Estimated by a model fitted to DFT

estimated HSE06 hybrid DFT gives a Sn–Mn defect pair (Sn(Si)–Mnᵢ) in zircon-type HfSiO₄ an association energy for Fermi energy at the valence band edge (isolated defects minus complex) of -0.06 eV.
surrogate HSE06 hybrid DFT gives Cu on In's site next to Ti on In's site in bixbyite In2O3 (Ia-3) an association energy for Fermi energy at the conduction band edge (isolated defects minus complex) of 0.91 eV.
ML-predicted HSE06 hybrid DFT predicts that interstitial Co next to interstitial Cu in monoclinic HfO2 (P21/c) (remark: shallow levels aren't counted) has an Ec − ε(2+/+) of 1.82 eV.
surrogate HSE06 hybrid DFT gives migration of the Co interstitial in rutile GeO₂ (3+ charge state) a migration barrier of 1.99 eV.
ML-estimated HSE06 hybrid DFT predicts that an Al–Ni defect pair (Alᵢ–Niᵢ) in AlN has an association energy for neutral pair from neutral constituents (isolated defects minus complex) of 1.29 eV.
ML-estimated HSE06 hybrid DFT gives a Li–H defect pair (Li(Zr)–Hᵢ) in monoclinic ZrO₂ (P2₁/c) an association energy for Li(Zr)³⁻ + Hᵢ⁺ ⇌ (Li(Zr)-Hᵢ)²⁻ (isolated defects minus complex) of 1.46 eV.
ML-predicted HSE06 hybrid DFT gives migration of the Hf interstitial in CdTe (1+ charge state) a migration barrier of 1.22 eV.
estimated HSE06 hybrid DFT predicts that an Ag–Na defect pair (Ag(Si)–Naᵢ) in Si has an association energy for Ag(Si)²⁻ + Naᵢ⁺ + e⁻ ⇌ (Ag(Si)-Naᵢ)²⁻ (isolated defects minus complex) of 1.14 eV.